La in an interstitial position in In₆WO₁₂ (R3̄) was studied in ML-r2SCAN, against HSE06's band edges, where its depth of the deepest CTL from the closest band edge equals 0.54 eV.